Estimates for ideal, clean interfaces

Calculations on C2/m Pt3Si(11-1) on R-3m Ba3P2O8(0001) with estimated r2SCAN+rVV10 (remark: this method failed a lab check: work of separation) yield an ideal work of separation of 0.81 J m⁻².
With estimated r2SCAN+rVV10, we obtain for Ti5Si3 (10-10) (P6_3/mcm) on a LaS (100) (Fm-3m) substrate an ideal work of separation of 2.29 J m⁻².